crystal & space group & case & functional & isotope-pure lattice thermal conductivity (LTC) [W/(m K)] \\
\hline
AlCu$_2$BiS$_4$ & I$\bar{4}$2m & temp. 300 K & ML-r2SCAN meta-GGA & 2.26 \\